Surrogate-model predictions:

When AmCaCs6F14 (space group R32) is calculated with ML-r2SCAN shifted to the HSE06 gap, the energy at which direct absorption first reaches 10 per micrometre is 4.18 eV.